Output of a DFT surrogate for known or invented materials

Crystal & Symmetry & Case & Theory & Result \\
\hline
ZnWN2 & P63mc & (10-10)-oriented surface & ML-DFT-r2SCAN & r2SCAN E_ad(OH) -1.99 eV \\
Ag3S8 & R-3 & (10-11)-oriented surface & ML-RPBE & energy of oxygen adsorption with the revised Perdew–Burke–Ernzerhof (RPBE) functional 1.49 eV \\
LiCu2Zr & Fm-3m & (331)-oriented surface & ML-DFT-r2SCAN & C adsorption energy (r2SCAN) 1.20 eV \\
ScPd2Ge & Fm-3m & (111)-oriented surface & ML-DFT-r2SCAN & r2SCAN E_ad(CO) -1.33 eV \\
PdSc6 & R-3m & (10-17)-oriented surface & an ML model of the study of adsorption in HSE06+D4 (starting from r2SCAN's structures) & O adsorption energy (HSE06+D4) -3.88 eV \\
TiCu15Al4 & P4/mmm & (115)-oriented surface & ML-RPBE & energy of hydrogen adsorption with the revised Perdew–Burke–Ernzerhof (RPBE) functional -0.39 eV \\
YbNiCdGa & Pnma & (001)-oriented surface & ML-RPBE & energy of hydrogen adsorption with the revised Perdew–Burke–Ernzerhof (RPBE) functional -0.22 eV \\
NpAs2 & P4/nmm & (210) surface & an ML model of the study of adsorption in HSE06+D4 (starting from r2SCAN's structures) & H adsorption energy (HSE06+D4) -0.26 eV \\
BeGeP2 & P-4m2 & (110)-oriented surface & an ML model of the study of adsorption in HSE06 (starting from r2SCAN+rVV10's structures) & HSE06 adsorption energy of CO -0.73 eV \\
Pd5S4 & P21/c & (100) surface & ML-RPBE & energy of hydrogen adsorption with the revised Perdew–Burke–Ernzerhof (RPBE) functional -0.02 eV \\
Zr3Ir2AuAl3 & P-62m & (10-10)-oriented surface & ML-DFT-r2SCAN & r2SCAN E_ad(CO) -2.23 eV \\
Co4Cu6Ir15Pt5 & P-3m1 & (0001) surface & ML-RPBE & energy of hydrogen adsorption with the revised Perdew–Burke–Ernzerhof (RPBE) functional -0.10 eV \\
SmFeCo & Imma & (110)-oriented surface & ML-RPBE & energy of sulfur adsorption with the revised Perdew–Burke–Ernzerhof (RPBE) functional -3.06 eV \\
AgAlTeS & Cc & (010)-oriented surface & ML-DFT-r2SCAN & F adsorption energy (r2SCAN) -0.64 eV \\
FrFe2Cl7 & R-3m & (0001)-oriented surface & an ML model of the study of adsorption in HSE06 (starting from r2SCAN's structures) & HSE06 adsorption energy of HCOO 0.61 eV \\
Sm3AlO6 & Cmc21 & (010) surface & an ML model of the study of adsorption in HSE06 (starting from r2SCAN's structures) & HSE06 adsorption energy of OH 0.47 eV \\
Ti2Zn2Ni & Cmmm & (111)-oriented surface & ML-BEEF-vdW, on RPBE's structures & E_ads of CO (BEEF-vdW) -1.94 eV \\
NiRh2Sb3 & P-6m2 & (21-30) surface & ML-DFT-r2SCAN & r2SCAN E_ad(NH3) -0.79 eV \\
AgTaS2 & P63/mmc & (0001)-oriented surface & ML-RPBE & energy of oxygen adsorption with the revised Perdew–Burke–Ernzerhof (RPBE) functional 1.90 eV \\
Pd6MgSnSi & P-6 & (11-21)-oriented surface & an ML model of the study of adsorption in HSE06+D4 (starting from r2SCAN's structures) & ΔE_ads(H2O) at the HSE06-D4 level -0.76 eV \\
YPt2CuAl & I-4m2 & (100)-oriented surface & ML-RPBE & DFT-RPBE CO adsorption energy -0.94 eV \\
Li2PdP & P63/mmc & (11-20)-oriented surface & ML-RPBE & energy of nitrogen adsorption with the revised Perdew–Burke–Ernzerhof (RPBE) functional 0.65 eV \\
Au2Bi3Sn & P21 & (100) surface & ML-DFT-r2SCAN & r2SCAN E_ad(H2O) -0.27 eV \\
Ba5Sn2O9 & C2 & (111)-oriented surface & an ML model of the study of adsorption in HSE06 (starting from r2SCAN's structures) & N adsorption energy (HSE06) 1.87 eV \\
BaAgSn & P63/mmc & (10-14)-oriented surface & ML-RPBE & energy of hydrogen adsorption with the revised Perdew–Burke–Ernzerhof (RPBE) functional -0.12 eV \\
CoSiO3 & Pnma & (001) surface & ML-RPBE & energy of nitrogen adsorption with the revised Perdew–Burke–Ernzerhof (RPBE) functional 2.21 eV \\
La4IrSn2 & C2/m & (20-1)-oriented surface & ML-RPBE & energy of hydrogen adsorption with the revised Perdew–Burke–Ernzerhof (RPBE) functional -0.61 eV \\
U3TiAgB12Ru12 & I41/acd & (101) surface & an ML model of the study of adsorption in HSE06 (starting from r2SCAN's structures) & H adsorption energy (HSE06) -0.92 eV \\
ThP & P-6m2 & (0001)-oriented surface & ML-RPBE & energy of hydrogen adsorption with the revised Perdew–Burke–Ernzerhof (RPBE) functional -0.88 eV \\
MgPd2Ir2 & P4/mbm & (201)-oriented surface & ML-DFT-r2SCAN & r2SCAN E_ad(OH) -0.57 eV \\
Pr2Ga7B7Au5 & P-6m2 & (11-22) surface & an ML model of the study of adsorption in HSE06 (starting from r2SCAN's structures) & Cl adsorption energy (HSE06) -1.73 eV \\
ScRhGa3 & Pm-3m & (111)-oriented surface & ML-RPBE & energy of hydrogen adsorption with the revised Perdew–Burke–Ernzerhof (RPBE) functional -0.26 eV \\